Approximate values from a learned model for known or invented materials (not first-principles results).

Compound	Symmetry	Functional	Hole effective mass [m_e]
Sb10H9BrN2O3	P-1	ML-r2SCAN+rVV10	1.04